# A fitted model's guesses for possibly hypothetical materials (not calculations)

ML-r2SCAN+rVV10 gives the C16H17NO5S (01-1) surface (space group P-1) an occupied surface-state level above the bulk VBM of 0.173 eV.
ML-r²SCAN predicts that the Cr2O8SrTl2 (10-14) surface (space group R-3m) has an occupied surface-state level above the bulk VBM of 0.224 eV.
ML-r²SCAN gives the PSScZn (0001) surface (space group P3m1) an occupied surface-state level above the bulk VBM of 0.177 eV.
ML-r²SCAN gives the stannous pyrophosphate (11-1) surface (space group C2/m) an occupied surface-state level above the bulk VBM of 0.218 eV.